Machine-learning estimates, not calculations

ML-estimated HSE06 run on 4H-SiC, nearest-neighbor pair of a Cl interstitial and B replacing a C atom finished: complex binding energy for total charge -2 = 0.01 eV